Approximate values from a learned model for known or invented materials (not calculations):

compound & functional & remark & result \\
\hline
a-As$_{37}$Ge$_{21}$Se$_{8}$Te$_{34}$ & ML-HSE06 & a learned potential made the glass & predicted bandgap without tail states 1.47 eV \\
a-Si$_{0.81}$Al$_{0.19}$O$_{1.905}$ & ML-HSE06 & a learned potential made the glass & predicted E$_{g}$ including tail states 6.12 eV \\
a-Ga$_{21}$Te$_{79}$ & ML-HSE06 & a learned potential made the glass & predicted bandgap without tail states 1.27 eV \\
a-Mg$_{0.47}$Ta$_{0.27}$Si$_{0.26}$O$_{1.665}$ & ML-HSE06 & a learned potential made the glass & predicted E$_{g}$ including tail states 5.15 eV \\
amorphous As45La28Y27 oxynitride with 22% N & ML-r2SCAN & a learned potential made the glass & predicted E$_{g}$ including tail states 2.98 eV \\
amorphous Li63Si37 oxide & ML-r2SCAN & a learned potential made the glass & predicted E$_{g}$ including tail states 4.13 eV \\
a-Si$_{0.55}$La$_{0.45}$O$_{1.775}$ & ML-HSE06 & a learned potential made the glass & predicted E$_{g}$ including tail states 5.77 eV \\
a-Ga$_{47}$Se$_{31}$Si$_{20}$Te$_{2}$ & ML-r2SCAN+D3 & a learned potential made the glass & predicted bandgap without tail states 1.71 eV \\